Estimates for ideal, clean interfaces

When cubic ScPt(110) grown on cubic iridium(110) is calculated with ML-estimated r2SCAN+rVV10, the work of separation is 4.6 J m-2.

When Pm-3m ZrIr3(111) on R-3 La4Ti3O12(0001) is calculated with ML-estimated r2SCAN+rVV10 (remark: this method failed a lab check: work of separation), the work of separation is 1.74 J m-2.

We ran ML-estimated r2SCAN+rVV10 on P6/mmm TaB2(10-12) on Amm2 BaTiO3(100) (remark: this method failed a lab check: work of separation) and found that its work of separation is 2.3 J m-2.

We ran ML-estimated r2SCAN+rVV10 on trigonal thulium oxysulfide (0001) grown on cubic calcium telluride (100) and found that its work of separation is 0.6 J m-2.